Surrogate-model predictions

| crystal | case | theory | remark | result |
|---|---|---|---|---|
| 4H-SiC | complex of a vanadium interstitial defect and As at the Si position | ML-HSE06 | - | binding energy of the complex for As_Si (q = +1) + vanadium_i (q = -1) → (As_Si–vanadium_i) (q = 0) (> 0 is attractive) 0.85 eV |
| crystalline InGaZnO4, with Ga and Zn ordered in rows | La_Zn-V_In pair | surrogate HSE06 | - | charge-neutral pair binding energy 2.48 eV |
| alpha-Al2O3 | C occupying one Al site immediately neighbouring an interstitial Fe atom | ML-estimated HSE06 | - | binding energy of the pair in charge state -2 3.53 eV |
| m-ZrO2 | N on O's site next to interstitial O | ML-predicted HSE06 | - | equilibrium binding energy at the conduction band's bottom -0.28 eV |
| wurtzite AlN | Cl on N's site next to a vacancy of Al | ML-predicted HSE06 | shallow levels aren't counted | transition level above valence band (-1/-2) 5.46 eV |
| baddeleyite-type HfO2 | Ta_Hf substitution next to an extra, interstitial Cu atom | ML-predicted HSE06 | shallow levels aren't counted | position of the +1/0 level above the VBM 4.68 eV |